Machine-learning estimates (not simulated directly)

Formula, Functional, Remark, Work of separation W_sep [J/m2]
bilayer CuTe2Ni, ML-r2SCAN+rVV10, this method failed a lab check, 0.51
bilayer TiNbSe4, ML-r2SCAN+rVV10, this method failed a lab check, 0.36
stack of two ThTe2I2 monolayers, ML-r2SCAN+rVV10, this method failed a lab check, 0.21
stack of two Cu3Te2O6Br2 monolayers, ML-r2SCAN+rVV10, this method failed a lab check, 0.27
bilayer NbRuTe4, ML-r2SCAN+rVV10, this method failed a lab check, 0.37
stack of two Tc6AgTe6 monolayers, ML-r2SCAN+rVV10, this method failed a lab check, 0.36
bilayer BaHI, ML-r2SCAN+rVV10, this method failed a lab check, 0.27
stack of two TaNi2Te2 monolayers, ML-r2SCAN+rVV10, this method failed a lab check, 0.37
bilayer Bi2Se2Te, ML-r2SCAN+rVV10, this method failed a lab check, 0.29
bilayer CdI2O8, ML-r2SCAN+rVV10, this method failed a lab check, 0.53
stack of two ZrTe2 monolayers, ML-r2SCAN+rVV10, this method failed a lab check, 0.32
stack of two Nb3TeBr7 monolayers, ML-r2SCAN+rVV10, this method failed a lab check, 0.25
stack of two HfNI monolayers, ML-r2SCAN+rVV10, this method failed a lab check, 0.28
stack of two Nb3RhSe8 monolayers, ML-r2SCAN+rVV10, this method failed a lab check, 0.36
stack of two VClO2 monolayers, ML-r2SCAN+rVV10, this method failed a lab check, 0.24
bilayer SnTe2, ML-r2SCAN+rVV10, this method failed a lab check, 0.32
stack of two TaCoTe2 monolayers, ML-r2SCAN+rVV10, this method failed a lab check, 0.37
stack of two NbO2Cl monolayers, ML-r2SCAN+rVV10, this method failed a lab check, 0.26
stack of two CaTiBr6 monolayers, ML-r2SCAN+rVV10, this method failed a lab check, 0.21
stack of two NbCo2Te2 monolayers, ML-r2SCAN+rVV10, this method failed a lab check, 0.38
bilayer Cr3S4, ML-r2SCAN+rVV10, this method failed a lab check, 0.37
bilayer WSSe, ML-r2SCAN+rVV10, this method failed a lab check, 0.35
bilayer AuSe2Br2, ML-r2SCAN+rVV10, this method failed a lab check, 0.26
stack of two VSe2Br2 monolayers, ML-r2SCAN+rVV10, this method failed a lab check, 0.23
bilayer TaCl2, ML-r2SCAN+rVV10, this method failed a lab check, 0.24
stack of two CrOTe3 monolayers, ML-r2SCAN+rVV10, this method failed a lab check, 0.36
stack of two Zr2AgS4 monolayers, ML-r2SCAN+rVV10, this method failed a lab check, 0.35
TaTe2 homobilayer (parent space group 160), ML-r2SCAN+rVV10, this method failed a lab check, 0.41
bilayer Sn2CS2, ML-r2SCAN+rVV10, this method failed a lab check, 0.30
stack of two Al2Se3 monolayers, ML-r2SCAN+rVV10, this method failed a lab check, 0.25
stack of two AlCoS2 monolayers, ML-r2SCAN+rVV10, this method failed a lab check, 0.32
stack of two CaBr2 monolayers, ML-r2SCAN+rVV10, this method failed a lab check, 0.17